Machine-learning estimates for materials that may not exist (not simulated directly)

formula & symmetry & case & method & remark & result \\
\hline
CuAu3Te4 & C2/m & (001) surface & ML-r²SCAN+rVV10 & - & E_vac − EF 4.95 eV \\
K8Ba3SrCe4Se16 & P6_3 & - & ML-r²SCAN+rVV10 & - & predicted band gap Eg 1.05 eV \\
Fr3SbBr6 & P4_2/m & - & ML-r²SCAN+rVV10 & - & average electron effective mass 0.91 mₑ \\
interface between crystalline TaRhC2 and amorphous ZrO2, with 7 O/nm² at the interface & - & - & ML-DFT-r2SCAN & a learned potential made the glass; this method failed a lab check & metal gate effective work function 4.24 eV \\
Ag3GaSi6 & R-3m & (0001) surface & ML-DFT-r2SCAN & - & E_vac − EF 4.34 eV \\
Sr0.5Pb0.5HfO3/PbHf0.75Ti0.25O3 on a (001) KTaO3 substrate & - & - & an ML model of a dielectric-dependent hybrid with spin–orbit coupling & this method failed a lab check & conduction band offset ΔEc (positive if lower in Sr0.5Pb0.5HfO3) -0.74 eV \\
amorphous Si25Ga19Sb6Te50 & - & - & ML-r²SCAN+rVV10 & a learned potential made the glass & energy of formation -0.07 eV atom⁻¹ \\
Sc(0001) on BeO(11−20) (wurtzite structure) & - & - & ML-r²SCAN+rVV10 with HSE06 band edges & - & Schottky barrier height for electrons 4.18 eV \\
CdBi2O4 & Fd-3m & - & ML-r²SCAN+U & - & electronic dielectric constant 5.46 \\
bilayer CuC3MnH4Se & - & - & ML-r²SCAN+rVV10 & this method failed a lab check & ideal work of separation 0.281 J m⁻² \\
a-SiO2/a-HfO2 heterostructure with a ternary oxide interlayer of 75 cation% C and 25 cation% La & - & - & ML-DFT-r2SCAN & a learned potential made the glass; this method failed a lab check; the HfO2 is largely crystalline & change in threshold voltage -0.660 V \\
BaMgB12 & Fm-3m & - & ML-DFT-r2SCAN & - & shear modulus μ 124 GPa \\
FeAu7In2Sb2 & I4/mmm & - & ML-DFT-r2SCAN & - & predicted band gap Eg 0.00 eV \\
Y3ZrAl8 & R3m & (10-11) surface & ML-DFT-r2SCAN & - & specific surface energy 1.45 J m⁻² \\
P21/c XeF4(100) on I41/a BaMoO4(101) & - & - & ML-r²SCAN+rVV10 with HSE06 band edges & - & valence band offset ΔEv (positive if lower in BaMoO4) -2.10 eV \\
ZnSeO4 & Pnma & - & ML-DFT-r2SCAN & - & bulk modulus B 70 GPa \\
Pm-3m MgPd(110)/F-43m CuI(110) stack & - & - & ML-r²SCAN+rVV10 with HSE06 band edges & this method failed a lab check & Schottky barrier height for electrons 1.47 eV \\
Ba3SrGeSe2 & I-42d & - & ML-GW (G0W0 from r²SCAN) & - & predicted band gap Eg 1.13 eV \\
ZrPt2Ge2 & I4/mmm & (105) surface & ML-DFT-r2SCAN & - & specific surface energy 0.89 J m⁻² \\
CsMgF3 & P6_3/mmc & (10-10) surface & ML-DFT-r2SCAN & - & IP 6.82 eV \\
NaSrAl3Se6 & P2_1/c & (10-2) surface & ML-RPBE & - & energy of hydrogen adsorption with the revised Perdew–Burke–Ernzerhof (RPBE) functional 1.21 eV \\
SrAg2SnSb2 & P-3m1 & - & ML-r²SCAN+rVV10 & - & plasma frequency ωp 1.24 eV \\
Cr4Co4PtGa & P4/mmm & - & ML-DFT-r2SCAN & - & bulk modulus B 161 GPa \\
Cr5Pt8Zn3 & Pm-3m & - & ML-DFT-r2SCAN & - & predicted band gap Eg 0.00 eV \\